Calculated results with some random noise added

approximate HSE06 predicts that the Zr vacancy beside a F_O substitution in monoclinic ZrO2 (space group P21/c) (remark: the host may rearrange around F_O–v_Zr(0); F_O–v_Zr can rearrange into a lower defect) has a 0/-3 level relative to the VBM of 1.95 eV.